Values estimated by a neural network for known or invented materials (not simulated directly):

According to ML-HSE06, SiGeC2S8 [I222, no. 23] has an electronic permittivity of 3.88. According to ML-DD-RSH-CAM, v_F in strontium fluoride SrF2 [Pnma, no. 62] (remark: further charges may be stable) has a transition level above valence band (0/-1) of 9.34 eV. According to ML-r2SCAN+rVV10, the calcium lutetium sodium telluride CaLuNaTe3 [P1, no. 1] has a bulk modulus of 36.8 GPa. According to ML-PBEsol, the (100) surface of strontium cobalt nitride Sr2CoN2 [Pnma, no. 62] has a surface energy of 0.75 J/m2.